Machine-learning estimates

ML-r²SCAN run on TaZnIrPt (Pmmm, orthorhombic) finished: plasma energy = 5.55 eV
ML-r²SCAN run on RhBeSi₄ (C2/c, monoclinic) finished: plasma energy = 3.72 eV
ML-r²SCAN run on Sc₄Ag₂In₅ (P2/m, monoclinic) finished: plasma energy = 3.53 eV
ML-r²SCAN run on Y₂HfPt₃Ge₄ (P-4m2, tetragonal) finished: plasma energy = 3.32 eV
ML-r²SCAN run on Y₂NiAu₃In₄ (P4mm, tetragonal) finished: plasma energy = 5.12 eV
ML-r²SCAN run on Mg₂Al₃Zn₂Ga (R-3m, rhombohedral) finished: plasma energy = 8.05 eV
ML-r²SCAN run on InMg₄Fe (Pmma, orthorhombic) finished: plasma energy = 3.39 eV
ML-r²SCAN run on Ba₂LaGa₄Au (P2/m, monoclinic) finished: plasma energy = 2.66 eV
ML-r2SCAN+rVV10 run on Ba2CuAgP2 (P-6m2) finished: plasma energy = 0.66 eV
ML-r²SCAN run on Tm₂Mg₃Ru (P4/mmm, tetragonal) finished: plasma energy = 4.73 eV
ML-r²SCAN run on RhB₂ (P6/mmm, hexagonal) finished: plasma energy = 6.92 eV
ML-r2SCAN+rVV10 run on Cu₂P (P-3, trigonal) finished: plasma energy = 3.88 eV
ML-PBEsol, from the Fermi surface run on Sc2CoGa (P4/mmm) finished: mean plasma energy ħω_p = 3.74 eV
ML-r²SCAN run on Hf3In4Zn (P4/mmm) finished: plasma energy = 4.54 eV
ML-r²SCAN run on Pt5Zn2Ga (Pbam) finished: plasma energy = 3.76 eV
ML-r²SCAN run on Sc₈P₃Te₃S (R-3m, rhombohedral) finished: plasma energy = 2.39 eV
ML-r²SCAN run on Mn₃Ni₄As (R-3m, rhombohedral) finished: plasma energy = 4.16 eV
ML-r²SCAN run on LiPrNi₁₆Sb₃ (P4₂/mmc, tetragonal) finished: plasma energy = 2.23 eV
ML-r²SCAN run on Sn₅Se₆ (R-3m, rhombohedral) finished: plasma energy = 2.50 eV
ML-r²SCAN run on Ho₃VCo₂Sb₈ (Pnma, orthorhombic) finished: plasma energy = 2.61 eV
ML-r²SCAN run on ScFeP₂Rh (P-3m1, trigonal) finished: plasma energy = 2.80 eV
ML-r²SCAN run on Ca8Pd4Pt (C2/m) finished: plasma energy = 2.77 eV
ML-r²SCAN run on PdGa₇ (Fmmm, orthorhombic) finished: plasma energy = 7.65 eV
ML-r²SCAN run on RhB₃ (P-6m2, hexagonal) finished: plasma energy = 6.45 eV
ML-r2SCAN, from the Fermi surface run on InAl₂ (P2/m, monoclinic) finished: mean plasma energy ħω_p = 9.87 eV
ML-r²SCAN run on Ti₁₅Mo₆Al₇ (R-3, rhombohedral) finished: plasma energy = 1.62 eV
ML-r²SCAN run on CaNbSn (P4/nmm, tetragonal) finished: plasma energy = 3.08 eV
ML-r²SCAN run on Sr₈Ca₄Ga₄Ge₃Rh₆ (Cm, monoclinic) finished: plasma energy = 2.20 eV
ML-r²SCAN run on Hf₂ZrCu₁₂Si₉ (P4/mmm, tetragonal) finished: plasma energy = 3.64 eV
ML-r²SCAN run on YMnFeP₂ (I-4m2, tetragonal) finished: plasma energy = 2.26 eV
ML-r2SCAN+rVV10 run on La8Ir3AuTe4 (R-3m) finished: plasma energy = 2.39 eV
ML-r²SCAN run on UPt₂Si₂ (C2/m, monoclinic) finished: plasma energy = 2.28 eV